ML-r2SCAN+rVV10 with HSE06 band edges gives the PbF2 (111)/La (001) interface an electron injection barrier of 1.52 eV. ML-r2SCAN+rVV10 with HSE06 band edges predicts that the SrO (001)/Ta (110) interface has an electron injection barrier of 0.60 eV. ML-r2SCAN+rVV10 with HSE06 band edges predicts that the InTaO4 (010)/W (110) interface has an electron injection barrier of 1.16 eV. ML-r2SCAN+rVV10 with HSE06 band edges gives the YOF (0001)/Ir (001) interface an electron injection barrier of 4.03 eV. ML-r2SCAN+rVV10 with HSE06 band edges gives the baddeleyite-type HfO2 (−111)/Cu3Au (111) interface an electron injection barrier of 2.10 eV. ML-r2SCAN+rVV10 with HSE06 band edges gives the ZnAl2O4 (001)/Tl (0001) interface an electron injection barrier of 2.06 eV. ML-r2SCAN+rVV10 with HSE06 band edges gives the AlN (11−20)/Rh (001) interface an electron injection barrier of 3.32 eV. ML-r2SCAN+rVV10 with HSE06 band edges predicts that the quartz-type SiO2 (0001)/Cu (001) interface has an electron injection barrier of 2.31 eV. ML-r2SCAN+rVV10 with HSE06 band edges gives the LaScO3 (001)/Cu3Au (111) interface an electron injection barrier of 2.68 eV. ML-r2SCAN+rVV10 with HSE06 band edges predicts that the YOF (0001)/Au (111) interface has an electron injection barrier of 4.05 eV. ML-r2SCAN+rVV10 with HSE06 band edges gives Sc(0001) on LiTaO3(11−20) (lithium niobate structure) an electron injection barrier of 0.73 eV. ML-r2SCAN+rVV10 with HSE06 band edges gives the KBr (110)/RuAl (110) interface an electron injection barrier of 2.03 eV. ML-r2SCAN+rVV10 with HSE06 band edges gives K(110) on LaScO3(100) (orthorhombic perovskite structure) an electron injection barrier of 1.42 eV. ML-r2SCAN+rVV10 with HSE06 band edges predicts that the corundum-type Al2O3 (0001)/Tl (0001) interface has an electron injection barrier of 4.79 eV. ML-r2SCAN+rVV10 with HSE06 band edges predicts that the Li2O (110)/Cu (001) interface has an electron injection barrier of 3.50 eV. ML-r2SCAN+rVV10 with HSE06 band edges gives Bi(0001) on Na2O(111) (antifluorite structure) an electron injection barrier of 2.54 eV. ML-r2SCAN+rVV10 with HSE06 band edges predicts that the CaO (110)/Mg (0001) interface has an electron injection barrier of 1.29 eV. ML-r2SCAN+rVV10 with HSE06 band edges predicts that the YPO4 (100)/Fe (110) interface has an electron injection barrier of 3.46 eV. ML-r2SCAN+rVV10 with HSE06 band edges predicts that Al(111) on KBr(001) (rock salt structure) has an electron injection barrier of 2.39 eV. ML-r2SCAN+rVV10 with HSE06 band edges predicts that the SrF2 (110)/Ti (0001) interface has an electron injection barrier of 2.12 eV. ML-r2SCAN+rVV10 with HSE06 band edges predicts that the GaPO4 (01−12)/Co (0001) interface has an electron injection barrier of 2.60 eV. ML-r2SCAN+rVV10 with HSE06 band edges gives the CaF2 (111)/Ir (001) interface an electron injection barrier of 4.60 eV. ML-r2SCAN+rVV10 with HSE06 band edges gives the corundum-type Ga2O3 (0001)/Ir (111) interface an electron injection barrier of 2.37 eV. ML-r2SCAN+rVV10 with HSE06 band edges predicts that the NaTaO3 (120)/CoAl (110) interface has an electron injection barrier of 0.17 eV. ML-r2SCAN+rVV10 with HSE06 band edges gives K(110) on LiCl(001) (rock salt structure) an electron injection barrier of 1.73 eV. ML-r2SCAN+rVV10 with HSE06 band edges predicts that the NaTaO3 (001)/La (111) interface has an electron injection barrier of -0.04 eV. ML-r2SCAN+rVV10 with HSE06 band edges gives the Li2CO3 (001)/Ag (111) interface an electron injection barrier of 3.86 eV. ML-r2SCAN+rVV10 with HSE06 band edges gives the NaF (001)/Ba (110) interface an electron injection barrier of 1.44 eV. ML-r2SCAN+rVV10 with HSE06 band edges predicts that Sn(100) on AlPO4(10−12) (berlinite structure) has an electron injection barrier of 2.65 eV. ML-r2SCAN+rVV10 with HSE06 band edges gives the LaOBr (001)/Rh (001) interface an electron injection barrier of 1.69 eV. ML-r2SCAN+rVV10 with HSE06 band edges predicts that the LiTaO3 (10−10)/Nb (110) interface has an electron injection barrier of 0.84 eV. ML-r2SCAN+rVV10 with HSE06 band edges predicts that Pt3Sn(111) on ZrO2(210) (polar orthorhombic hafnia structure) has an electron injection barrier of 2.63 eV.